# ML estimates for known or invented materials (not simulated directly)

- glassy TiO$_{2}$-SiO$_{2}$-MgO (molar ratio 47:39:14): an ML model of a learned potential ρ$_{mass}$ 3.19 g/cm^3
- glassy SiO$_{2}$-Al$_{2}$O$_{3}$-Ta$_{2}$O$_{5}$ (molar ratio 81:14.3:4.8): an ML model of a learned potential ρ$_{mass}$ 2.69 g/cm^3